(010)-oriented Cs₈In₂O₇ surface (P2₁/c) by ML-r2SCAN+rVV10 -> IP 2.37 eV
(103̄)-oriented Ag₈Hg₄GeSe₁₀ surface (P2₁/c) by ML-r2SCAN -> IP 5.40 eV
triberyllium dinitride (Be₃N₂) (Ia3̄), (111) surface by ML-r2SCAN+rVV10 -> IP 4.71 eV
HgB2O4 (I-4), (100) surface by ML-r2SCAN -> IP 7.35 eV
(101)-oriented C₁₀H₁₆N₂O₈ surface (P1̄) by ML-r2SCAN -> IP 6.30 eV
strontium hexahydroxocuprate(II) (Sr₂Cu(OH)₆) (P2₁/c), (102̄) surface by ML-r2SCAN+rVV10 -> IP 4.12 eV
Rb5Hf2Tl3Sn4S14 (P21212), (011) surface by ML-r2SCAN -> IP 4.48 eV
NaTl2AcS3 (P21/m), (001) surface by ML-r2SCAN+rVV10 -> IP 4.82 eV
(011̄)-oriented CuTiTeO₅ surface (P1̄) by ML-r2SCAN -> IP 6.07 eV
(110)-oriented TiAs₁₂O₂₀ surface (I23) by ML-r2SCAN -> IP 6.33 eV
(100)-oriented ordered K₁.₇₅Na₀.₂₅UO₄ surface (C2/m) by ML-r2SCAN+rVV10 -> IP 3.85 eV
(010)-oriented ordered Al₂CSe₀.₅S₀.₅ surface (Pc) by ML-r2SCAN+rVV10 -> IP 5.45 eV
Mg2Zn3Hg4Te2SeS6 (I4/mmm), (112) surface by ML-r2SCAN+rVV10 -> IP 5.63 eV
TiS2Se6 (Fdd2), (010) surface by ML-r2SCAN -> IP 5.64 eV
Si3H8C9O3F6 (I41/amd), (101) surface by ML-r2SCAN+rVV10 -> IP 6.64 eV
(001)-oriented Li₁₀Ca₂Te₃S₄ surface (Fmmm) by ML-r2SCAN+rVV10 -> IP 4.55 eV
BaV2TeO8 (P21/c), (010) surface by ML-r2SCAN -> IP 6.97 eV
(001)-oriented ordered Cd₀.₅Zn₀.₅Ga₂S₄ surface (P4̄) by ML-r2SCAN -> IP 6.18 eV
(101)-oriented YMoN₃ surface (Cc) by ML-r2SCAN -> IP 5.04 eV
(011)-oriented Mg₁₄ZnMnO₁₆ surface (Pmmm) by ML-r2SCAN+U -> IP 3.68 eV
(101)-oriented Mg₄P₂Se₉ surface (Pbam) by ML-r2SCAN+rVV10 -> IP 5.67 eV
MgAl2SnN4 (Pmn21), (110) surface by ML-r2SCAN -> IP 5.21 eV
(110)-oriented RbBaPaS₄ surface (I4mm) by ML-r2SCAN+rVV10 -> IP 5.45 eV
(0001)-oriented As₂SiS₄ surface (R3̄m) by ML-r2SCAN+rVV10 -> IP 5.54 eV